- MgBe2AlP3 (P63), (10-10) surface: ML-r2SCAN surface energy γ 0.78 J/m2
- monoclinic Bi2 Br2 Ca1 Ni1 O4 (001) (P21/m, monoclinic): ML-r²SCAN+rVV10 surface energy γ 0.23 J/m2
- orthorhombic Ge1 Mn2 N1 Y1 (021) (Cmcm, orthorhombic): ML-r2SCAN surface energy γ 1.59 J/m2
- Y3Ga4Ge4 (Immm), (105) surface: ML-r²SCAN+rVV10 surface energy γ 0.77 J/m2
- Ni3PtTe8 (C2/m), (100) surface: ML-r2SCAN surface energy γ 0.26 J/m2
- monoclinic H12 Ir2 Nd2 Pt1 Te1 (20-1) (C2/m, monoclinic): ML-r2SCAN surface energy γ 0.31 J/m2
- trigonal nickel telluride (NiTe2) (P-3m1, trigonal), (0001) surface plane: ML-r²SCAN+D4 surface energy γ 0.30 J/m2
- tetragonal nickel cadmium telluride (NiCdTe2) (I-42d, tetragonal), (101) surface plane: ML-r²SCAN+rVV10 surface energy γ 0.51 J/m2
- trigonal cadmium strontium selenide (Cd26SrSe27) (P3m1, trigonal), (10-13) surface plane: ML-r²SCAN+rVV10 surface energy γ 0.54 J/m2
- Na2PrAsTeO3 (P21), (100) surface: ML-r²SCAN+rVV10 surface energy γ 0.46 J/m2
- triclinic indium oxide (In3O4) (P1, triclinic), (101) surface plane: ML-r2SCAN surface energy γ 0.69 J/m2
- orthorhombic Se (100) (Pnnm, orthorhombic): ML-r²SCAN+D4 surface energy γ 0.14 J/m2
- monoclinic Ge2 O7 W1 (100) (C2, monoclinic): ML-r2SCAN surface energy γ 0.80 J/m2
- tetragonal lithium nickel aluminum fluoride (LiNi2AlF8) (P-421m, tetragonal), (110) surface plane: ML-r2SCAN surface energy γ 0.71 J/m2
- cubic indium cerium oxide (In2Ce2O7) (Fd-3m, cubic), (110) surface plane: ML-r²SCAN+rVV10 surface energy γ 1.26 J/m2
- hexagonal silver erbium antimonide (Ag3Er2Sb) (P-62m, hexagonal), (20-21) surface plane: ML-r²SCAN+rVV10 surface energy γ 1.25 J/m2
- SrAlScSn2 (P4/nmm), (101) surface: ML-r2SCAN surface energy γ 0.76 J/m2
- tetragonal Mg-Cu-Ag compound Mg3CuAg4 (100) (I4/mmm, tetragonal): ML-r²SCAN+rVV10 surface energy γ 1.19 J/m2
- monoclinic cesium thallium selenide (CsTl3Se2) (C2/m, monoclinic), (104) surface plane: ML-r²SCAN+D4 surface energy γ 0.20 J/m2
- hexagonal zirconium gallium tin nitride (Zr4GaSn2N2) (P63/mmc, hexagonal), (10-10) surface plane: ML-r2SCAN surface energy γ 1.24 J/m2
- SW2B4 (Immm), (001) surface: ML-r2SCAN surface energy γ 0.13 J/m2
- hexagonal Br3 La3 O6 W1 (11-20) (P63/m, hexagonal): ML-r2SCAN surface energy γ 0.48 J/m2
- tetragonal V-Tc-Rh compound V6TcRh (105) (I4/mmm, tetragonal): ML-r2SCAN surface energy γ 3.26 J/m2
- orthorhombic Ca-La-Y compound Ca2La2Y3 (311) (Cmmm, orthorhombic): ML-r2SCAN surface energy γ 0.76 J/m2
- Ra4TiNb3O12 (Im-3m), (411) surface: ML-r2SCAN surface energy γ 1.23 J/m2
- triclinic Si1 Te3 Ti1 (100) (P-1, triclinic): ML-r2SCAN surface energy γ 0.08 J/m2
- monoclinic Al2 Cl12 I8 Y1 (001) (C2/c, monoclinic): ML-r2SCAN surface energy γ 0.05 J/m2
- orthorhombic indium iridium molybdenum boride (In3Ir2MoB4) (Amm2, orthorhombic), (210) surface plane: ML-r2SCAN surface energy γ 1.20 J/m2
- tetragonal Ni-In compound NiIn2 (110) (P4/mmm, tetragonal): ML-r2SCAN surface energy γ 0.99 J/m2
- monoclinic potassium scandium hafnium sulfide (K2Sc2HfS6) (C2/m, monoclinic), (001) surface plane: ML-r²SCAN+rVV10 surface energy γ 0.50 J/m2
- orthorhombic erbium antimonide (Er5Sb2) (Cmcm, orthorhombic), (130) surface plane: ML-r2SCAN surface energy γ 1.00 J/m2
- tetragonal aluminum palladium nitride (AlPd2N2) (I4/mmm, tetragonal), (101) surface plane: ML-r2SCAN surface energy γ 1.02 J/m2